* AlCaInS₄ (space group Cmcm): ML-DFT-r2SCAN bulk modulus B 54 GPa
* Ag₄Ca₂PtSc (space group Amm2): ML-DFT-r2SCAN bulk modulus B 67 GPa
* C₇CrIn₉Y₂Zn (space group Pmmm): ML-DFT-r2SCAN bulk modulus B 78 GPa
* Ag₃Bi₃GaSc (space group Pm): ML-r2SCAN+rVV10 bulk modulus B 63 GPa
* H₁₄MnN₂O₅S₂Si₁₄ (space group C2/c): ML-r2SCAN+rVV10 bulk modulus B 18.5 GPa
* CaY6Mg7Pt4 (space group C2/m): ML-DFT-r2SCAN bulk modulus B 56 GPa
* Al₄Co₄CuNi₃Si₄ (space group Pmm2): ML-DFT-PBEsol bulk modulus B 191 GPa
* B₄N₃V₅ (space group P6̄m2): ML-DFT-r2SCAN bulk modulus B 326 GPa
* UNiGa5 (space group P4/mmm): ML-DFT-r2SCAN bulk modulus B 100 GPa
* In4Ir3Rh (space group Pmn21): ML-r2SCAN+rVV10 bulk modulus B 180 GPa
* Ca6Mg2Cu7Ge10 (space group Cmc21): ML-DFT-r2SCAN bulk modulus B 71 GPa
* PdRu₂Y₃ (space group P4/mmm): ML-DFT-r2SCAN bulk modulus B 112 GPa
* Nd₁₀Se₁₉ (space group P4₂/n): ML-DFT-r2SCAN bulk modulus B 71 GPa
* BaCu₅In₇ (space group Imm2): ML-DFT-r2SCAN bulk modulus B 71 GPa
* B₆CrO₁₈Y₅ (space group P3̄): ML-DFT-r2SCAN bulk modulus B 153 GPa
* Au₁₈Cu₈Sb (space group Fm3̄m): ML-DFT-r2SCAN bulk modulus B 148 GPa